Estimated by a model fitted to DFT

w-AlN, nearest-neighbor pair of Ta replacing an Al atom and substitutional In on the Al sublattice / surrogate HSE06 / Fermi-level-dependent binding energy at the conduction band's bottom: 0.33 eV
cubic BAs in F-43m, Ga on B's site next to interstitial Co / ML-HSE06 / Fermi-level-dependent binding energy at mid-gap: 0.07 eV
GaP, Ru in interstitial configuration carrying total charge 0, zinc-blende / ML-estimated r2SCAN / energy barrier for diffusion (excluding formation): 0.93 eV
SiC in P63mc, interstitial N in charge state +1, 4H / ML-estimated r2SCAN / migration enthalpy: 2.46 eV
wurtzite GaN in P63mc, Ni atom at an interstitial site beside a F atom occupying a N site / estimated HSE06 (remark: shallow levels aren't counted) / transition level above valence band (+3/+2): 0.38 eV
α-Al2O3, Cl_i defect next to interstitial N / surrogate HSE06 / binding energy (positive if they attract) (Cl_i(0) + N_i(-1) → Cl_i–N_i(-1)): 0.8 eV
SiGe, ordered as zinc blende (the real alloy is random), Mg substituting for Si beside B in place of one Ge atom / ML-predicted HSE06 / charge-neutral pair binding energy: 0.47 eV
Hf0.5Zr0.5O2 in hafnia's polar orthorhombic form, with Hf and Zr in alternate (001) planes, interstitially diffusing Cu in the +2 charge state / ML-HSE06 / migration barrier: 1.82 eV
rhombohedral YOF, interstitial Se atoms, q = 0 / surrogate r2SCAN / migration barrier: 1.28 eV
crystalline InGaZnO4, with Ga and Zn ordered in rows, silicon at an indium site beside substitutional phosphorus on the oxygen sublattice / surrogate HSE06 (remark: shallow levels aren't counted) / transition level for +4/+2 relative to the VBM: 1.25 eV
Y3Al5O12 in Ia-3d, diffusing C interstitials with charge -2, garnet / ML-r2SCAN / migration barrier: 1.23 eV
bulk 2H-MoS2, nearest-neighbor pair of chlorine on the sulfur site and a silver atom occupying a molybdenum site / ML-estimated HSE06 / binding energy evaluated at the valence band's top: 0.78 eV
LiTaO3, interstitial Be atoms, q = +2, rhombohedral / ML-estimated r2SCAN / activation energy for migration: 1.05 eV
Sc2O3 in Ia-3, C_O with a neighbouring V_O, q = +2, bixbyite / ML-HSE06 / kinetic barrier to long-range diffusion: 1.88 eV
germanium, Zn_Ge-Zn_Ge complex / surrogate HSE06 / equilibrium binding energy at mid-gap: -1.01 eV
monoclinic ZrO2, substitutional Be on the Zr site and Mg occupying one Zr site side by side / ML-HSE06 (remark: shallow levels aren't counted) / energy of the +1/0 transition above the valence band top: 0.63 eV